Machine-learning estimates, not calculations

zincite (ZnO), aluminum atom occupying a zinc site paired with cadmium in place of one zinc atom by ML-estimated HSE06 => stabilization energy of the pair in Al_Zn(+1) + Cd_Zn(0) → Al_Zn–Cd_Zn(+1) 0.09 eV
HfZrO4 [Pc], Be_Zr-Y_Zr complex, an ordered alloy by ML-estimated HSE06 => pair binding energy at total charge -3 -0.05 eV
α-Al2O3, nearest-neighbor pair of W replacing an Al atom and a Si atom occupying an Al site by ML-HSE06 => stabilization energy of the pair in Si_Al(-1) + W_Al(-2) → Si_Al–W_Al(-3) 1.04 eV
wurtzite GaN [P63mc], interstitial Fe atom directly beside interstitial F by ML-HSE06 => complex binding energy for total charge -1 0.47 eV
4H-SiC, N_C-Cl_i pair by ML-predicted HSE06 => energy gain upon N_C(+1) + Cl_i(-1) → N_C–Cl_i(0) 1.16 eV
monoclinic HfO2, K_Hf-V_O complex by ML-HSE06 => reaction energy gain for K_Hf(+1) + v_O(+2) → K_Hf–v_O(+3) 0.97 eV
monoclinic ZrO2 [P21/c], In in place of one Zr atom next to substitutional Re on the Zr sublattice by surrogate HSE06 => pair binding energy at total charge 0 0.31 eV
wurtzite AlN [P63mc], complex of the Ga-on-Al substitution and a single Nb atom replacing Al at nearest-neighbour separation by estimated HSE06 => complex binding energy, Ga_Al(0) + Nb_Al(+1) → Ga_Al–Nb_Al(+1) 0.03 eV
α-quartz SiO2 [P3221], Al on Si's site next to interstitial O by surrogate HSE06 => complex binding energy, Al_Si(-1) + O_i(-2) → Al_Si–O_i(-3) -1.47 eV
zinc-blende ZnTe, P substituting for Te next to a Si_Zn substitution by surrogate HSE06 => binding energy, neutral complex from neutral partners 1.68 eV
germanium, extra Ni atom between lattice sites with a single F interstitial as its nearest neighbour by ML-predicted HSE06 => charge-neutral pair binding energy 0.27 eV
bulk 2H-MoS2, Lu on Mo's site next to O on S's site by ML-predicted HSE06 => binding energy in the neutral charge state 0.63 eV